Neural-network predictions for known or invented materials

Compound & Symmetry & Functional & Result \\
\hline
orthorhombic RbCuZnS$_{2}$ & Cmme & ML-r2SCAN shifted to the HSE06 gap & birefringence in the long-wavelength limit 0.096 \\
tetragonal Cd$_{5}$Au$_{2}$Sc & I4/mcm & ML-r2SCAN meta-GGA & interband ε$_{2}$ at 2 eV 23.8 \\